HAlSn5 (R3m) / ML-DFT (r2SCAN) / heat of formation: 0.1 eV per atom
Zr2Cu3Hg2BP2S6 (I-4), Si on B's site / ML-hybrid DFT (HSE06) (remark: further charges may be stable) / (0/+) CTL above the VBM: 1.4 eV
NbCo2Mg5 intermetallic (I4/mmm) / ML-DFT (r2SCAN) / predicted energy band gap: 0.0 eV
a-Ga0.1Sb0.21Te0.05S0.64 / ML-r²SCAN+D3 (remark: a learned potential made the glass) / predicted gap without tail states: 1.3 eV
Cu8Ga7WO16 (P1) / ML-DFT (r2SCAN) (remark: without LO-TO splitting) / maximum zone-center phonon frequency (no LO-TO splitting): 778 1/cm
YRh on AlGaSb2(110) / ML-DFT (r2SCAN) / interface energy E_int: -0.2 J m⁻²
Ba4ZnFe2ReO12(0 0 1) surface (I4/mmm) / ML-RPBE / nitrogen adsorption energy calculated with the RPBE functional: 1.9 eV
Mg2Ni3Cu3 intermetallic (Pmmm) / ML-DFT (r2SCAN) / B_0: 132 GPa
Zr2PtGa3 intermetallic (Fmmm), (1 0 1) facet / ML-DFT (r2SCAN) / E_surf: 1.6 J m⁻²
PdIn/β-Ga2O3 (-201) interface / ML-DFT (r2SCAN) / interface energy E_int: 1.2 J m⁻²
CuCrGe2 (P63/mmc) / ML-hybrid DFT (HSE06) / predicted energy band gap: 0.0 eV
TiCoIr2 intermetallic (C2/m) / ML-DFT (r2SCAN) / B_0: 252 GPa